Estimates for ideal, clean interfaces

fcc Al(110) grown on cubic CsHgF3(110); surrogate r²SCAN+rVV10 (remark: this method failed a lab check: work of separation); W_sep 2.35 J m-2
hexagonal MgB2(10-10) grown on monoclinic Y2Si2O7(010); surrogate r²SCAN+rVV10 (remark: this method failed a lab check: work of separation); W_sep 1.87 J m-2
tetragonal V8N(100) grown on hexagonal Zr5Al3C(0001); surrogate r²SCAN+rVV10; W_sep 4.12 J m-2
rhombohedral Bi3Se4(0001) grown on cubic HoTl(110); surrogate r²SCAN+rVV10; W_sep 1.82 J m-2
hexagonal AlN(10-10) grown on hexagonal BaNiO3(10-10); surrogate r²SCAN+rVV10; W_sep 0.87 J m-2
trigonal Ta2C(10-10) grown on rhombohedral RbLuSe2(10-14); surrogate r²SCAN+rVV10 (remark: this method failed a lab check: work of separation); W_sep 1.35 J m-2
tetragonal CuInS2(110) grown on fluorite ThO2(110); surrogate r²SCAN+rVV10; W_sep 1.25 J m-2
Pa-3 PdAs2(111) on P63/mmc Ta2GaC(0001); surrogate r²SCAN+rVV10; W_sep 3.8 J m-2
cubic ScPt(111) grown on tetragonal K2PdCl4(111); surrogate r²SCAN+rVV10 (remark: this method failed a lab check: work of separation); W_sep 2.01 J m-2
Im-3m Fe(110) on I4/mcm Mo5Si3(101); surrogate r²SCAN+rVV10; W_sep 4.75 J m-2
orthorhombic Cu2GeTe3(010) grown on rock-salt NiO(100); surrogate r²SCAN+rVV10 (remark: this method failed a lab check: work of separation); W_sep 0.68 J m-2
hexagonal ZnO(10-10) grown on perovskite GdGaO3(110); surrogate r²SCAN+rVV10; W_sep 1.89 J m-2